Estimated by a model fitted to DFT

cubic Cs$_2$TeBr$_6$(111) deposited on rhombohedral TlErS$_2$(0001) by surrogate r²SCAN+rVV10 => interface separation energy 0.19 J/m^2
trigonal CaIr$_2$P$_2$(10-10) deposited on cubic SrS(100) by surrogate r²SCAN+rVV10 => interface separation energy 0.93 J/m^2